{"formula": "HfV4O12", "sg": "Cmc21", "xc": "ML-DFT-r2SCAN", "shear modulus [GPa]": 27}
{"formula": "GaGe2O4N", "sg": "Cmcm", "xc": "ML-DFT-r2SCAN", "predicted band gap [eV]": 2.8}